Surrogate-model predictions

Within ML-predicted HSE06, Ge on Al's site next to a vacancy of Al in rhombohedral LaAlO3 [R-3c] is found to have a binding energy of the complex (isolated defects minus complex) for neutral pair from neutral constituents of 4.14 eV.

A Be substitutional on In complexed with a C substitutional on P in indium phosphide was studied in estimated HSE06, where its binding energy of the complex (isolated defects minus complex) for neutral pair from neutral constituents equals -0.19 eV.

Substitutional Be complexed with substitutional Be in carbon [Fd3̄m, #227] was studied in ML-estimated HSE06, where its binding energy of the complex (isolated defects minus complex) for neutral pair from neutral constituents equals 4.23 eV.

Within ML-predicted HSE06, a C substitutional on N complexed with a Ti substitutional on Si in sinoite (disilicon dinitride oxide) is found to have a binding energy of the complex (isolated defects minus complex) for neutral pair from neutral constituents of -0.26 eV.